This document contains no calculations or measurements, only machine-learned estimates of what each named method would give. Some random noise has been added.

Result for Ag(111) on Zr-ended orthorhombic perovskite-type CaZrO3(010) with Cl at an areal density of 11.4 nm^-2 trapped beneath the film (remark: this method failed a lab check: a work of adhesion's change between two substrates), estimated r2SCAN+rVV10 level, relaxed work of adhesion: about 1.1 J/m2.
Estimated r2SCAN+rVV10 predicts the relaxed work of adhesion for the Ru(0001)/Si-ended X1 oxyorthosilicate-type La2SiO5(010) junction incorporating an amount of N equivalent to 0.20 ML (remark: this method failed a lab check: a work of adhesion's change between two substrates) to be 0.9 J/m².
[estimated r2SCAN+rVV10] The work of separation (relaxed separated slabs minus the joined interface, per unit area, with the impurity on its preferred side) for O-ended PdCoO2(0001) (delafossite structure) coated with Rh(001), with 10.9 atoms of S per square nanometre at the boundary (remark: this method has passed no lab check, and failed one on pairs that react) is 0.65 J/m2.
Turning to the Sr(111)/Al-ended V2AlC(0001) (211 MAX structure) interface with Cr at a dose of 1.3e15 cm^-2 (remark: this method has passed no lab check, and failed one on pairs that react), the estimated r2SCAN+rVV10 work of separation (relaxed, with the impurity staying on whichever surface gives the lower energy) amounts to 1.9 J/m2.
For the centre in ZnS resulting from the capture of an extra Pd atom between lattice sites by the Zn vacancy, the pair binding energy (energy of the isolated neutral defects minus that of the neutral pair) expected from estimated HSE06 is about 4.63 eV.
Estimated neutral-interstitial binding energy for an interstitial O atom attached to a vacant site bordered by one S in substitutional positions in Ge (estimated HSE06): about 1.91 eV.
Estimated interfacial work of separation (both surfaces relaxed, impurity retained by the one that binds it more strongly) for Pd(111) on ZnO(10-10) (wurtzite structure) with a sheet density of 4.0e14 Mg atoms per cm² between them (remark: this method failed a lab check: a work of adhesion's change between two substrates) (estimated r2SCAN+rVV10): about 2.3 J/m2.
Result for an interface between LuSi and SiGe(001) containing an interstitial Sc atom (remark: an idealized interface), estimated r2SCAN level, segregation energy (dopant energy at the best interface site minus that inside the semiconductor): about -1.04 eV.
Property: binding energy (neutral pair relative to its separate neutral parts, positive if bound); system: germanium with the Co interstitial sitting right next to a single Sr atom replacing Ge; estimated HSE06 value: 2.1 eV.
The short answer is that the estimated r2SCAN+rVV10 relaxed separation work for Pt-ended delafossite-type PtCoO2(0001) covered first with O at 6.3 atoms per nm² and then with Pd(111) (remark: this method has passed no lab check, and failed one on pairs that react) is about 3.16 J/m2.
Using estimated r2SCAN, we find that the segregation energy (energy change on moving the dopant from inside the semiconductor to its most stable interface site) for the Ti interstitial at the junction of VRh (relaxed from COD 1523175) and Si(001) (remark: an idealized interface) is about -1.86 eV.
